Surrogate-model predictions

trigonal Ta2C(0001) on top of tetragonal La2O2Te(103)
functional: surrogate r2SCAN+rVV10
remark: this method failed a lab check: work of separation
separation work: 1.7 J/m2

cubic BaMoO3(100) on top of perovskite CaSnO3(010)
functional: surrogate r2SCAN+rVV10
remark: this method failed a lab check: work of separation
separation work: 2.8 J/m2

Immm Sr2PdO3(001) on R-3m KNdS2(0001)
functional: surrogate r2SCAN+rVV10
separation work: 0.5 J/m2

cubic ScPtSb(110) on top of orthorhombic Y3TaO7(100)
functional: surrogate r2SCAN+rVV10
separation work: 1.5 J/m2

fcc Ag(110) on top of Heusler Co2MnSn(100)
functional: surrogate r2SCAN+rVV10
separation work: 2.8 J/m2

L12 ThRh3(111) on top of cubic TmAu(111)
functional: surrogate r2SCAN+rVV10
separation work: 3.1 J/m2

P4/mmm MnAl(001) on I4/mmm HfH2(101)
functional: surrogate r2SCAN+rVV10
separation work: 2.9 J/m2

tetragonal Zr9S2(001) on top of cubic YZn(100)
functional: surrogate r2SCAN+rVV10
separation work: 3.3 J/m2

C15 MgCu2(110) on top of cubic BAs(110)
functional: surrogate r2SCAN+rVV10
remark: this method failed a lab check: work of separation
separation work: 2.2 J/m2

cubic PdCu3(111) on top of hexagonal BeO(0001)A
functional: surrogate r2SCAN+rVV10
remark: this method failed a lab check: work of separation
separation work: 1.8 J/m2

orthorhombic BaTiO3(010) on top of rhombohedral Sr2NBr(10-14)
functional: surrogate r2SCAN+rVV10
separation work: 0.7 J/m2

CsCl-type NdZn(111) on top of trigonal CaCd2Sb2(0001)
functional: surrogate r2SCAN+rVV10
remark: this method failed a lab check: work of separation
separation work: 1.8 J/m2

hexagonal Sm(0001) on top of L12 Ni3Si(111)
functional: surrogate r2SCAN+rVV10
separation work: 3.4 J/m2

tetragonal Ta2B(101) on top of rhombohedral BiFeO3(11-20)
functional: surrogate r2SCAN+rVV10
remark: this method failed a lab check: work of separation
separation work: 3.8 J/m2

MoSi2-type TaNi2(110) on top of orthorhombic OsP2(010)
functional: surrogate r2SCAN+rVV10
remark: this method failed a lab check: work of separation
separation work: 3.8 J/m2

trigonal PtS2(0001) on top of cubic Ge(111)
functional: surrogate r2SCAN+rVV10
separation work: 0.7 J/m2

hexagonal C(0001) on top of cubic BaZrO3(100)
functional: surrogate r2SCAN+rVV10
remark: this method failed a lab check: work of separation
separation work: 0.5 J/m2

orthorhombic NbB(010) on top of hexagonal AlN(10-10)
functional: surrogate r2SCAN+rVV10
remark: this method failed a lab check: work of separation
separation work: 3 J/m2

cubic Cu3Au(110) on top of cubic HoTl(110)
functional: surrogate r2SCAN+rVV10
separation work: 2.9 J/m2

Cr(110)/LaB6(111) interface
functional: surrogate r2SCAN+rVV10
remark: this method has passed no lab check, and failed one on pairs that react
ideal work of separation (W_sep): 3.1 J/m2

fcc Rh(111) on top of rhombohedral KBrO3(11-20)
functional: surrogate r2SCAN+rVV10
remark: this method failed a lab check: work of separation
separation work: 0.8 J/m2

hexagonal Ru2B3(10-12) on top of rock-salt KH(100)
functional: surrogate r2SCAN+rVV10
remark: this method failed a lab check: work of separation
separation work: 1.2 J/m2

hexagonal ScB2(11-20) on top of cubic LiBr(100)
functional: surrogate r2SCAN+rVV10
remark: this method failed a lab check: work of separation
separation work: 0.6 J/m2

P-6m2 WC(10-11) on P63/mmc Nb2AlC(0001)
functional: surrogate r2SCAN+rVV10
separation work: 5.5 J/m2

orthorhombic Cu2GeTe3(101) on top of hexagonal Sr(0001)
functional: surrogate r2SCAN+rVV10
separation work: 1.6 J/m2

α-Ti3SiC2(10-12) on top of fcc Co(110)
functional: surrogate r2SCAN+rVV10
separation work: 3.6 J/m2

α-Ti3SiC2(0001) on top of hexagonal Mg(0001)
functional: surrogate r2SCAN+rVV10
separation work: 2.9 J/m2

P42/mnm MoO2(001) on P6/mmm YB2(10-11)
functional: surrogate r2SCAN+rVV10
separation work: 3.3 J/m2

P-3m1 CaI2(0001) on R-3m RbLaSe2(11-20)
functional: surrogate r2SCAN+rVV10
separation work: 0.2 J/m2

cubic MgPd(111) on top of rhombohedral Sb2Te3(0001)
functional: surrogate r2SCAN+rVV10
remark: this method failed a lab check: work of separation
separation work: 1.6 J/m2

cubic ZnAl2O4(100) on top of cubic RbMnF3(100)
functional: surrogate r2SCAN+rVV10
separation work: 1.9 J/m2

Fm-3m Pb(111) on Cmcm DyCl3(010)
functional: surrogate r2SCAN+rVV10
remark: this method failed a lab check: work of separation
separation work: 0.3 J/m2